Machine-learning estimates, not calculations

[estimated HSE06] HfZrO4 [Pc], B_Zr-V_Zr complex, an ordered alloy: binding energy of the pair in charge state -2 = 0.84 eV